Neural-network predictions for real and hypothetical materials (not calculations):

We ran ML-r2SCAN meta-GGA on Ho₅Os₂S₂(201) surface (Cmce) and found that its specific surface energy is 0.96 J/m2. When Y₂IrPd₃(001) surface (Pmmn) is calculated with ML-r2SCAN meta-GGA, the specific surface energy is 1.40 J/m2. When KBa₂O(110) surface (Cmme) is calculated with ML-r2SCAN meta-GGA, the specific surface energy is 0.17 J/m2. When Ag₂ZnI₄(110) surface (Pmn2₁) is calculated with ML-r2SCAN+rVV10, the specific surface energy is 0.19 J/m2. We ran ML-r2SCAN+U on ScHfO₃(001) surface (Pnma) and found that its specific surface energy is 1.36 J/m2. When the (100) surface of Sr7Bi3 (I4/mmm) is calculated with ML-r2SCAN+rVV10, the specific surface energy is 0.55 J/m2. When La₂PtGa₇(111) surface (P4̄m2) is calculated with ML-r2SCAN meta-GGA, the specific surface energy is 0.94 J/m2. We ran ML-r2SCAN meta-GGA on BaIrPd₃(101) surface (I4mm) and found that its specific surface energy is 1.10 J/m2. We ran ML-r2SCAN meta-GGA on NiAu₃(221) surface (Pm3̄m) and found that its specific surface energy is 1.10 J/m2. We ran ML-r2SCAN meta-GGA on the (0001) surface of CaOHf3N5 (P63mc) and found that its specific surface energy is 0.97 J/m2. When Rb₃Tb₂Tl₃Cl₁₂(101) surface (P1̄) is calculated with ML-r2SCAN meta-GGA, the specific surface energy is 0.14 J/m2. We ran ML-r2SCAN meta-GGA on LaPtTc(211) surface (P2₁3) and found that its specific surface energy is 1.38 J/m2. We ran ML-r2SCAN meta-GGA on La₃SiN(101) surface (P1̄) and found that its specific surface energy is 0.73 J/m2. We ran ML-r2SCAN meta-GGA on Ta₂CrTiN₃(101) surface (Cm) and found that its specific surface energy is 1.98 J/m2. When the (01-1) surface of Tl4TiSnO6 (P-1) is calculated with ML-r2SCAN meta-GGA, the specific surface energy is 0.20 J/m2. When K₄Sn₁₀PdPtS₂₄(100) surface (P4/n) is calculated with ML-r2SCAN meta-GGA, the specific surface energy is 0.23 J/m2.